Machine-learning estimates

When BaCa7MnO24Ti7 in R3m is calculated with ML-r2SCAN+U, the electron effective mass m_e* along the c direction is 1.67 m₀. When Sb2S3 in R-3c is calculated with ML-r2SCAN+rVV10, the electron effective mass m_e* along the c direction is 0.44 m₀. We ran ML-r2SCAN+rVV10 on Cs2Cu2HfSe4 in P4_2/mcm and found that its electron effective mass m_e* along the c direction is 0.71 m₀. We ran ML-r2SCAN+rVV10 on yttrium sesquitelluride in Pnma and found that its electron effective mass m_e* along the c direction is 0.42 m₀. We ran ML-r2SCAN+rVV10 on F3NbO7Sn4 in Pnma and found that its electron effective mass m_e* along the c direction is 1.56 m₀. We ran ML-r2SCAN on Rb16Ni8AtBr7O48 in P-1 and found that its electron effective mass m_e* along the c direction is 10.1 m₀. When Be4P2Te in P3m1 is calculated with ML-r2SCAN+rVV10, the electron effective mass m_e* along the c direction is 0.79 m₀. When As3LaZn3 in Pnma is calculated with ML-r2SCAN, the electron effective mass m_e* along the c direction is 0.76 m₀.